ML estimates for materials that may not exist

ML-r²SCAN gives Ba13Y2 (space group P-1) a B/G of 1.7.
ML-r²SCAN+U gives Al5O2Br8 (space group P31m) a B/G of 1.6.